LaNi4P2 (P42/mnm)
functional: ML-r2SCAN
formation energy: -0.74 eV/atom

monolayer PbI2 on Ag(100)
functional: ML-r²SCAN+rVV10
unrelaxed work of separation W_sep: 0.40 J m-2

C3Hf2Ti2 (C2/c)
functional: ML-r2SCAN
shear elastic modulus: 149 GPa

delta-strontium metasilicate, O-site Al (AlO)
functional: ML-r²SCAN with HSE06 band edges
remark: further charges may be stable
E(0/-) - E_VBM: 4.43 eV

Al3BiGaHf2Si7Ta4 (I4mm)
functional: ML-r2SCAN
shear elastic modulus: 107 GPa

Ta(110)–Li3PO4(110) interface
functional: ML-r²SCAN+rVV10 with HSE06 band edges
ΦBn: 3.61 eV

glassy La0.63Si0.25Zr0.12O1.225N0.306
functional: ML-r²SCAN+rVV10
remark: a learned potential made the glass
Young's modulus (Y): 86 GPa

amorphous Zn67In22Nb11 oxide
functional: ML-r²SCAN+rVV10
remark: a learned potential made the glass
Young's modulus (Y): 96 GPa

AuGe4Pt3Y2 (P-4m2)
functional: ML-r2SCAN
predicted band-gap energy: 0.00 eV

crystalline Zr3W–amorphous Al2O3 interface, with 7 O/nm² at the interface
functional: ML-r2SCAN
remark: a learned potential made the glass; this method failed a lab check
metal gate effective work function: 3.37 eV

BiInO3/CaZrO3 interface, strained to LaScO3 (001)
functional: an ML model of a dielectric-dependent hybrid+SOC
remark: this method failed a lab check
conduction-band edge of CaZrO3 above that of BiInO3: 1.45 eV

glassy Zn9Se13S78 (at.%)
functional: ML-r2SCAN
remark: a learned potential made the glass
εs: 5.93